According to ML-DFT-HSE06, CuNa31P31At in R3m, No. 160 has an estimated band-gap energy of 1.4 eV.